formula & space group & theory & resistivity ρ at 300 K [micro-ohm cm] \\
\hline
Sc2CS & R-3m & ML-r2SCAN meta-GGA & 36 \\